Estimated by a model fitted to DFT

A Cl atom occupying an O site next to a S atom occupying an O site in θ-Al2O3 was studied in ML-HSE06, where its binding energy for E_F pinned at the conduction band's bottom equals 0.57 eV.

Within ML-predicted HSE06, the S_C substitutional defect immediately neighbouring the Sb-on-Si substitution in 4H-SiC is found to have a binding energy of the neutral pair of 0.65 eV.

Within ML-predicted HSE06, a single Al atom replacing Ga immediately neighbouring Ge substituting for Ga in zinc-blende GaP is found to have a pair binding energy (Al_Ga(0) + Ge_Ga(+1) → Al_Ga–Ge_Ga(+1)) of 0.01 eV.

Within ML-estimated HSE06, a La atom occupying an In site paired with a H_i interstitial in bixbyite In2O3 is found to have a pair binding energy (La_In(0) + H_i(+1) → La_In–H_i(+1)) of 0.18 eV.

A complex of an extra, interstitial carbon atom and a nickel interstitial in hafnon, HfSiO4 was studied in ML-HSE06 (remark: shallow levels aren't counted), where its thermodynamic charge transition level (+4/+2) from the valence band equals 2.26 eV.

Diffusing Pd interstitials in the +4 charge state in TiO2 (anatase) was studied in estimated r2SCAN, where its migration enthalpy equals 1.57 eV.

Re on the Ge site next to a Fe atom at an interstitial site in diamond-cubic Ge (space group Fd-3m) was studied in ML-estimated HSE06, where its binding energy, neutral complex from neutral partners equals 0.6 eV.

A complex of one Co atom in an interstitial position and O substituting for Zr at nearest-neighbour separation in monoclinic ZrO2 was studied in ML-estimated HSE06, where its binding energy associated with O_Zr(+1) + Co_i(+3) → O_Zr–Co_i(+4) equals 0.47 eV.

The W_Hf-C_i complex in monoclinic HfO2 (space group P21/c) was studied in ML-estimated HSE06 (remark: shallow levels aren't counted), where its ε(-1/-2) referenced to the valence band edge equals 4.21 eV.

Within ML-HSE06, a nearest-neighbor pair of interstitial manganese and nitrogen in place of one silicon atom in silicon is found to have a charge-conserving binding energy for N_Si(-1) + Mn_i(+1) → N_Si–Mn_i(0) of 2.25 eV.

Within ML-predicted HSE06, the Zn_B-V_B pair in cubic BN (remark: shallow levels aren't counted) is found to have a charge transition level (+1/0) below the conduction band minimum of 5.47 eV.

Within ML-predicted HSE06, the nearest-neighbour configuration of the Ta-on-Mo substitution and substitutional Re on the Mo site in 2H-MoS2 is found to have a charge-conserving binding energy for Re_Mo(+1) + Ta_Mo(-1) → Re_Mo–Ta_Mo(0) of 0.36 eV.

Within ML-HSE06, a nearest-neighbor pair of interstitial oxygen and a hafnium atom occupying a gallium site in wurtzite GaN (space group P63mc) is found to have a binding energy, neutral complex from neutral partners of 1.28 eV.

Within ML-estimated hybrid DFT (HSE06), the complex formed by a missing F atom and a vanadium interstitial in cubic CaF2 (space group Fm-3m, no. 225) (remark: shallow levels aren't counted) is found to have a (-/0) charge transition level above the VBM of 8.72 eV.

Sn on Si's site next to Sn on Si's site in α-quartz SiO2 was studied in ML-HSE06 (remark: shallow levels aren't counted), where its E(0/-1) − E_VBM equals 5.94 eV.

One Al atom in place of a host Sc atom directly beside Ag at a site normally held by Sc in cubic Sc2O3 was studied in ML-predicted HSE06 (remark: shallow levels aren't counted), where its ε(+1/0) − E_V equals 0.75 eV.